{"formula": "ScCaNaBr6", "sg": "P-31c", "case": "temperature: 300", "xc": "ML-DFT (r2SCAN)", "direction-averaged phonon thermal conductivity of the isotopically pure crystal at 300 K from the Boltzmann transport equation with r2SCAN [W m⁻¹ K⁻¹]": 0.70}
{"formula": "R-3m Bi3Se4(0001) on I-42d AgGaSe2(101)", "xc": "ML-r2SCAN+rVV10 with HSE06 band edges", "remark": "this method failed a lab check", "Schottky barrier height for electrons [eV]": 0.54}
{"formula": "F-43m ZnS(110) on P21/c Bi2O3(010)", "xc": "ML-r2SCAN+rVV10 with HSE06 band edges", "valence band offset Ev(film) − Ev(substrate) [eV]": 0.19}
{"formula": "amorphous TeO2–SiO2–MgO (48 mol% TeO2, 44 mol% SiO2, 8 mol% MgO)", "xc": "ML-r2SCAN+rVV10", "remark": "a learned potential made the glass", "material density [g cm⁻³]": 4.12}
{"formula": "ErNbO4 in contact with single-layer WSe2", "xc": "ML-r2SCAN with hybrid band edges", "remark": "a learned potential made the glass; this method failed a lab check; 4f levels left out", "conduction band offset Ec(insulator) − Ec(semiconductor) [eV]": 0.71}
{"formula": "SiC", "sg": "P3m1", "case": "B on C's site", "xc": "ML-hybrid DFT (HSE06)", "remark": "further charges may be stable", "(+/0) thermodynamic transition level above the valence band edge [eV]": 0.15}
{"formula": "Ti8Si16O47S", "sg": "P1", "xc": "ML-hybrid DFT (HSE06)", "predicted bandgap [eV]": 3.39}
{"formula": "TiZnY2O6", "sg": "P2_1/c", "xc": "ML-HSE06+D3", "formation energy per atom [eV atom⁻¹]": -3.23}
{"formula": "amorphous La2O3–Al2O3–ZrO2 (39.5 mol% La2O3, 21.8 mol% Al2O3, 38.7 mol% ZrO2)", "xc": "ML-r2SCAN with HSE06's shift", "remark": "a learned potential made the glass; this method failed a lab check", "predicted band gap energy by the Tauc method [eV]": 5.39}
{"formula": "crystalline HfZrN2 on amorphous ZrO2", "xc": "ML-DFT (r2SCAN)", "remark": "a learned potential made the glass", "unrelaxed work of separation [J/m2]": 2.41}
{"formula": "AuS2", "sg": "Pa-3", "case": "gold diffusion via vacancies, path: the easiest", "xc": "ML-r2SCAN on a learned potential's paths", "activation barrier for hopping [eV]": 1.07}
{"formula": "HgKCsO2", "sg": "I4mm", "xc": "ML-hybrid DFT (HSE06)", "predicted bandgap [eV]": 3.54}
{"formula": "Cd2SrF6", "sg": "P-31m", "xc": "ML-r2SCAN+U and HSE06", "static k value": 6.8}
{"formula": "Zr3PbO4F6", "sg": "Fm-3m", "xc": "ML-hybrid DFT (HSE06)", "ion-clamped dielectric constant": 3.79}
{"formula": "Li5Mn5Te4Se6", "sg": "P4/mbm", "xc": "ML-DFT (r2SCAN)", "formation energy per atom [eV atom⁻¹]": -0.87}
{"formula": "junction between Hg0.1875Cd0.0625Mg0.75S0.875Se0.125 and AlAs (substrate: ZnS0.125Se0.875(001))", "xc": "ML-HSE06 with spin–orbit coupling", "remark": "this method failed a lab check", "valence band offset Ev(first layer) − Ev(second layer) [eV]": -1.35}
{"formula": "VScO4", "sg": "I4_1/a", "case": "point defect H(i), in the growth that favours it most", "xc": "ML-r2SCAN with HSE06 band edges", "remark": "further charges may be stable", "defect formation energy with EF halfway between the VBM and CBM [eV]": 0.28}
{"formula": "V2As2Se5O5", "sg": "F23", "xc": "ML-DFT (r2SCAN)", "remark": "without LO-TO splitting", "ω_max(Γ) [1/cm]": 905}
{"formula": "La solute in Co at 600 K", "xc": "ML-DFT (r2SCAN)", "free energy of solute segregation to grain boundaries [eV]": -1.98}
{"formula": "InAu4Ba2Sb3", "sg": "Fmm2", "xc": "ML-DFT (r2SCAN)", "Drude plasma energy ħΩ_p [eV]": 3.01}
{"formula": "VMgF5", "sg": "P2_1/c", "xc": "ML-hybrid DFT (HSE06)", "ion-clamped dielectric constant": 2.18}
{"formula": "(001) SrGeBi surface", "sg": "Cmcm", "xc": "ML-r2SCAN+rVV10", "surface energy γ [J/m2]": 0.57}
{"formula": "amorphous Sb54O31Te15", "xc": "ML-DFT (r2SCAN)", "remark": "a learned potential made the glass", "low-frequency dielectric constant": 34.9}
{"formula": "amorphous SiO2/HfO2 with an oxide layer of 50% Gd and 50% Pm", "xc": "ML-DFT (r2SCAN)", "remark": "a learned potential made the glass; this method failed a lab check; the HfO2 is largely crystalline", "ΔVth [V]": -0.508}
{"formula": "Sr3Ca4Cu6Pt25W2", "sg": "P2/m", "xc": "ML-DFT (r2SCAN)", "predicted bandgap [eV]": 0.00}
{"formula": "Pd4AgGaIn6Al4", "sg": "Pmmm", "xc": "ML-DFT (r2SCAN)", "incompressibility [GPa]": 92}
{"formula": "Mg2Sr2As2Se", "sg": "R-3m", "xc": "an ML model of an optimally tuned hybrid with spin-orbit coupling", "predicted bandgap [eV]": 2.50}
{"formula": "KF(100)/WO3(001) junction", "xc": "ML-r2SCAN+rVV10 with HSE06 band edges", "valence band offset Ev(film) − Ev(substrate) [eV]": 0.39}
{"formula": "ZrPt3 on c-BN(001)", "xc": "ML-DFT (r2SCAN)", "specific interface energy γi [J/m2]": 4.10}
{"formula": "HfZr3C2", "sg": "P4/mbm", "case": "neutral Zr vacancy, Zr-rich", "xc": "ML-DFT (r2SCAN)", "formation energy [eV]": 4.69}
{"formula": "Cu2CdSnSeS3", "sg": "Cm", "case": "interstitial Au", "xc": "an ML model of the study of a defect (r2SCAN, against HSE06's band edges)", "remark": "further charges may be stable", "energy of formation of the defect with the Fermi energy at the gap centre, in the growth limit that favours it [eV]": 1.51}
{"formula": "NaGeSF3", "sg": "Cmc2_1", "xc": "ML-r2SCANh", "remark": "without LO-TO splitting", "ω_max(Γ) [1/cm]": 685}